Estimated by a model fitted to DFT

Compound & Symmetry & Case & Method & Remark & Triple acceptor level (3-/2-) above E$_v$ [eV] \\
\hline
HfZrO4 & Pc & Ca on Hf's site next to a vacancy of Zr, an ordered alloy & surrogate HSE06 & shallow levels aren't counted & 2.02 \\